Machine-learning estimates, not calculations

According to ML-estimated r²SCAN+rVV10, monoclinic Nb₂Se₃(101̄) with a cubic LaCd(110) overlayer has a work of interfacial separation of 1.63 J/m^2. At the ML-estimated r²SCAN+rVV10 level, P4/mcc NbTe4(100) on P63/mmc TiSe(10-10) shows a work of interfacial separation of 1.06 J/m^2. According to ML-estimated r²SCAN+rVV10, MAX-phase Ti₂GaN(0001) with a monoclinic Co₂Al₉(101) overlayer has a work of interfacial separation of 4.31 J/m^2. At the ML-estimated r²SCAN+rVV10 level, hexagonal K₃Bi(0001) with a MAX-phase Zr₂InN(0001) overlayer (remark: this method failed a lab check: work of separation) shows a work of interfacial separation of 0.79 J/m^2. According to ML-estimated r²SCAN+rVV10, hexagonal NiSb(101̄0) with a MAX-phase Ti₂AlN(0001) overlayer has a work of interfacial separation of 3.2 J/m^2. According to ML-estimated r²SCAN+rVV10, Cu₃Au(111) on polar orthorhombic hafnia-structured HfO₂(100) (remark: this method failed a lab check: a work of adhesion's change between two substrates) has a work of separation (WoS) of 0.86 J/m^2. According to ML-estimated r²SCAN+rVV10, hexagonal PdTe(101̄0) with an orthorhombic Cr₃C₂(001) overlayer has a work of interfacial separation of 2.3 J/m^2. According to ML-estimated r²SCAN+rVV10, rhombohedral Sr₂NBr(101̄4) with a tetragonal CuAl₂(101) overlayer (remark: this method failed a lab check: work of separation) has a work of interfacial separation of 1.34 J/m^2. At the ML-estimated r²SCAN+rVV10 level, rock-salt LiF(100) with a hexagonal Dy(101̄0) overlayer (remark: this method failed a lab check: work of separation) shows a work of interfacial separation of 0.55 J/m^2. According to ML-estimated r²SCAN+rVV10, I4/mcm SrS2(001) on Pm-3m BaSnO3(100) has a work of interfacial separation of 0.94 J/m^2. According to ML-estimated r²SCAN+rVV10, orthorhombic SrZrO₃(001) with a tetragonal V₃B₂(201) overlayer (remark: this method failed a lab check: work of separation) has a work of interfacial separation of 2.63 J/m^2. At the ML-estimated r²SCAN+rVV10 level, rhombohedral RbIO₃(112̄0) with a cubic NbRuSb(110) overlayer shows a work of interfacial separation of 2.47 J/m^2. According to ML-estimated r²SCAN+rVV10, hexagonal InN(101̄0) with a hexagonal Nb₃Se₄(112̄0) overlayer (remark: this method failed a lab check: work of separation) has a work of interfacial separation of 1.33 J/m^2. According to ML-estimated r²SCAN+rVV10, Pm-3m ScRh3(100) on F-43m DyNiSb(100) (remark: this method failed a lab check: work of separation) has a work of interfacial separation of 3.52 J/m^2. At the ML-estimated r²SCAN+rVV10 level, cubic BaS(100) with a cubic SrTl(100) overlayer (remark: this method failed a lab check: work of separation) shows a work of interfacial separation of 0.56 J/m^2. At the ML-estimated r²SCAN+rVV10 level, cubic ZnS(110) with a B2 TiTc(111) overlayer (remark: this method failed a lab check: work of separation) shows a work of interfacial separation of 2.29 J/m^2. At the ML-estimated r²SCAN+rVV10 level, P63/m Ba4Ta2O9(0001) on I41/amd TaBO4(100) shows a work of interfacial separation of 0.54 J/m^2. At the ML-estimated r²SCAN+rVV10 level, tetragonal KN₃(112) with an orthorhombic Pb₂OClF(010) overlayer shows a work of interfacial separation of 0.29 J/m^2. At the ML-estimated r²SCAN+rVV10 level, Pb(001) on Ta2O5(110) (B-type pentoxide structure) (remark: this method failed a lab check: a work of adhesion's change between two substrates) shows a work of separation (WoS) of 0.63 J/m^2. At the ML-estimated r²SCAN+rVV10 level, P6322 BaAl2O4(0001) on F-43m CdTe(111)B shows a work of interfacial separation of 0.8 J/m^2. At the ML-estimated r²SCAN+rVV10 level, δ-NbN(100) with an orthorhombic TiSi(210) overlayer shows a work of interfacial separation of 1.9 J/m^2. At the ML-estimated r²SCAN+rVV10 level, Mg(0001) on Sr-terminated SrZrO₃(101) (remark: this method failed a lab check: a work of adhesion's change between two substrates) shows a work of separation (WoS) of 0.72 J/m^2. According to ML-estimated r²SCAN+rVV10, SiO₂(001) (I4̄2d) with a rhombohedral ScAlCO(011̄2) overlayer has a work of interfacial separation of 1.49 J/m^2. According to ML-estimated r²SCAN+rVV10, tetragonal FePt(100) with a tetragonal Pt₃Ge(211) overlayer has a work of interfacial separation of 4.05 J/m^2.